Q: What does ML-r²SCAN give for intermetallic Ga₄IrPdRh₂ (#2)?
A: The formation energy from the elements is -0.58 eV/atom.

Q: What does ML-r²SCAN+rVV10 give for Sn₁₅Ga₂ZnSe₄S₁₈ (#19) (remark: without LO-TO splitting)?
A: The highest-frequency Γ mode without LO–TO splitting is 349 cm⁻¹.